The following values are all machine-learning estimates of the named functional's results, rather than calculations or measurements. Some random noise has been added.

Density functional theory with estimated HSE06 puts the pair binding energy for interstitial Hf next to Te on the O sublattice in Al2O3 (C2/m) (remark: all defects neutral) at about -0.6 eV.
Next is In2O3(01-12) (corundum structure) covered first with N at 4.7 atoms per nm² and then with Co(0001) (remark: this method failed a lab check: a work of adhesion's change between two substrates), where estimated r2SCAN+rVV10 puts the relaxed film-substrate work of separation at 1.4 J/m2.
The estimated r2SCAN+rVV10 prediction for the relaxed separation work of the Fe(110)/Zr-ended aluminium diboride-type ZrB2(0001) stack with F at 1/3 monolayer coverage between the layers (remark: this method has passed no lab check, and failed one on pairs that react) is about 1.75 J/m².
The estimated r2SCAN+rVV10 relaxed work of separation for molybdenum disilicide-type MoSi2(001) coated with Ag(111), with 1.1e15 atoms/cm² of F at the boundary (remark: this method has passed no lab check, and failed one on pairs that react) is 0.8 J/m2.
Result for the Au interstitial placed at the TaRh3 (relaxed from COD 1537859)-on-Si(001) interface (remark: an idealized interface), estimated r2SCAN level, interfacial segregation energy: about -2.0 eV.
If you need the neutral-pair binding energy for a defect pair in SiGe, ordered as zinc blende (the real alloy is random) with an interstitial S atom next to Br substituting for Ge, estimated HSE06 gives about 2.9 eV.
If you need the defect-defect binding energy for the 1NN complex of In substituting for Ge with a single Hf interstitial in Ge (remark: all defects neutral), estimated HSE06 gives about 1.2 eV.
With estimated r2SCAN+rVV10, the relaxed interfacial work of separation for TiSi(210) (FeB structure) covered first with 1/3 ML of F and then with CuAu(101) (remark: this method has passed no lab check, and failed one on pairs that react) is about 1.1 J/m2.
